Estimates for ideal, clean interfaces

hexagonal TaGe$_{2}$ (10$\bar{1}$1) covered by hexagonal PtSn (10$\bar{1}$0) | estimated r²SCAN+rVV10 | work of separation: 1.89 J/m^2
cubic Mo$_{3}$Si (110) covered by tetragonal ZrH$_{2}$ (112) | estimated r²SCAN+rVV10 | work of separation: 3.19 J/m^2
Sb (0001) coating on rutile-structured SnO$_{2}$ (101) | estimated r²SCAN+rVV10 (remark: this method failed a lab check: a work of adhesion's change between two substrates) | work of separation: 0.64 J/m^2
Fm-3m Ir(111) on C2/m NbTe2(20-1) | estimated r²SCAN+rVV10 | work of separation: 1.78 J/m^2
cubic BaS (100) covered by cubic HoTe (100) | estimated r²SCAN+rVV10 (remark: this method failed a lab check: work of separation) | work of separation: 0.82 J/m^2
Fm-3m TiN(100) on Pnnm PtGe2(010) | estimated r²SCAN+rVV10 | work of separation: 1.43 J/m^2
monoclinic HfZrO$_{4}$ (001) [ferroelectric hafnia (100)] covered by tetragonal In (110) | estimated r²SCAN+rVV10 (remark: this method failed a lab check: work of separation) | work of separation: 0.54 J/m^2
I4/mmm In(101) on P63mc MoN(10-10) | estimated r²SCAN+rVV10 | work of separation: 1.54 J/m^2
R-3m Pt3Te4(0001) on R32 Ni3Se2(10-11) | estimated r²SCAN+rVV10 | work of separation: 0.66 J/m^2
rhombohedral LaSb$_{5}$O$_{12}$ (10$\bar{1}$4) covered by orthorhombic Co$_{2}$Si (001) | estimated r²SCAN+rVV10 (remark: this method failed a lab check: work of separation) | work of separation: 1.8 J/m^2
I4/mmm NbGa3(101) on I-42d CaGeN2(110) | estimated r²SCAN+rVV10 (remark: this method failed a lab check: work of separation) | work of separation: 1.97 J/m^2
P42/mnm TaO2(110) on Fd-3m HfMo2(110) | estimated r²SCAN+rVV10 | work of separation: 3.18 J/m^2
Fm-3m ThP(100) on Pm-3m CsPbF3(100) | estimated r²SCAN+rVV10 (remark: this method failed a lab check: work of separation) | work of separation: 1 J/m^2
Li (110) coating on rhombohedral perovskite-structured LaAlO$_{3}$ (11$\bar{2}$0) | estimated r²SCAN+rVV10 (remark: this method failed a lab check: a work of adhesion's change between two substrates) | work of separation: 1.31 J/m^2
tetragonal LuVO$_{4}$ (100) covered by monoclinic NdPO$_{4}$ (001) | estimated r²SCAN+rVV10 | work of separation: 1.22 J/m^2
W (110) (Im$\bar{3}$m) covered by cubic Nb$_{3}$Te (111) | estimated r²SCAN+rVV10 | work of separation: 4.25 J/m^2
cubic HfIr$_{3}$ (110) covered by rhombohedral Ni$_{3}$S$_{2}$ (01$\bar{1}$2) | estimated r²SCAN+rVV10 | work of separation: 4.56 J/m^2
tetragonal AlInP$_{2}$ (001) [zincblende (100)] covered by cubic Co$_{2}$MnGe (100) | estimated r²SCAN+rVV10 (remark: this method failed a lab check: work of separation) | work of separation: 2.62 J/m^2
rhombohedral KErTe$_{2}$ (0001) covered by cubic CoAl (110) | estimated r²SCAN+rVV10 (remark: this method failed a lab check: work of separation) | work of separation: 0.32 J/m^2
cubic V$_{3}$Sb (100) covered by cubic NiAl (110) | estimated r²SCAN+rVV10 | work of separation: 3.2 J/m^2
cubic Mo (100) covered by tetragonal Hf$_{3}$Ge$_{2}$ (100) | estimated r²SCAN+rVV10 | work of separation: 4.55 J/m^2
cubic Nb$_{3}$Te (110) covered by cubic YbIn (110) | estimated r²SCAN+rVV10 | work of separation: 3.03 J/m^2
Au(001) on Ti-ended Ti3SiC2(0001) (312 MAX structure) | estimated r²SCAN+rVV10 (remark: this method has passed no lab check, and failed one on pairs that react) | work of separation: 4.57 J/m^2
Ga(010) on V2O5(001) (shcherbinaite structure) | estimated r²SCAN+rVV10 (remark: this method failed a lab check: a work of adhesion's change between two substrates) | work of separation: 0.99 J/m^2
I4/mmm In(101) on P-3m1 BaMg2Bi2(10-11) | estimated r²SCAN+rVV10 (remark: this method failed a lab check: work of separation) | work of separation: 0.66 J/m^2
rhombohedral Ni$_{3}$Se$_{2}$ (10$\bar{1}$1) covered by tetragonal Pt$_{2}$Si (112) | estimated r²SCAN+rVV10 | work of separation: 1.55 J/m^2
Imma Zn2SnO4(100) [spinel (110)] on R-3c PrAlO3(10-14) | estimated r²SCAN+rVV10 | work of separation: 1.78 J/m^2
cubic TmTl (110) covered by cubic PdSb$_{2}$ (110) | estimated r²SCAN+rVV10 | work of separation: 2.25 J/m^2
R-3m Bi(0001) on Cmce P(010) | estimated r²SCAN+rVV10 (remark: this method failed a lab check: work of separation) | work of separation: 0.34 J/m^2
cubic Cu$_{3}$TaS$_{4}$ (110) covered by orthorhombic Ta$_{3}$S$_{2}$ (010) | estimated r²SCAN+rVV10 (remark: this method failed a lab check: work of separation) | work of separation: 0.7 J/m^2
tetragonal CoF$_{2}$ (100) covered by hexagonal BN (0001) | estimated r²SCAN+rVV10 | work of separation: 0.32 J/m^2
Pm-3n Nb3Sn(100) on Pm-3n V3Si(100) | estimated r²SCAN+rVV10 | work of separation: 4.09 J/m^2